compound	symmetry	theory	adsorption energy of CO by RPBE [eV]
(02$\bar{2}$1) BaGaSrZn surface	R3m, rhombohedral	ML-RPBE	-0.82